A fitted model's guesses for known or invented materials:

[ML-r2SCAN+rVV10] amorphous Hf47Ti28Ga25 oxide (remark: a learned potential made the glass): formation energy relative to the pure elements = -3.24 eV/atom
[ML-r2SCAN+rVV10] Se-Sn glass (40 at.% Sn, balance Se) (remark: a learned potential made the glass): formation energy relative to the pure elements = -0.30 eV/atom